Surrogate-model predictions

| Formula | Method | Work of separation per unit area [J/m^2] |
|---|---|---|
| aluminum phosphide (100)/copper zinc germanium sulfide (001) interface | ML-estimated r2SCAN+rVV10 | 2.17 |
| tin(100)/manganese antimonide (10-10) interface | ML-estimated r2SCAN+rVV10 | 1.03 |
| Ni3Sn4(100)/tantalum disilicide (10-11) interface | ML-estimated r2SCAN+rVV10 | 2.79 |
| platinum dioxide (010)/zinc fluoride (100) interface | ML-estimated r2SCAN+rVV10 | 2.44 |
| P63/mmc NiSb(0001) on I41md NbP(101) | ML-estimated r2SCAN+rVV10 | 3.31 |
| Pm-3m TmIn3(110) on Fm-3m ZrN(100) | ML-estimated r2SCAN+rVV10 | 1.55 |
| I41md TaAs(103) on R-3m PdCoO2(01-12) | ML-estimated r2SCAN+rVV10 | 1.46 |
| titanium silicon carbide (0001)/molybdenum disilicide (101) interface | ML-estimated r2SCAN+rVV10 | 4.29 |